Values estimated by a neural network:

ML-HSE06 predicts that Si0.47Al0.47Ti0.06O1.77 glass (remark: a learned potential made the glass) has an estimated gap with tail states of 4.60 eV.

ML-r2SCAN predicts that amorphous Sb89Al11 oxynitride with 12% N (remark: a learned potential made the glass) has an estimated gap with tail states of 2.31 eV.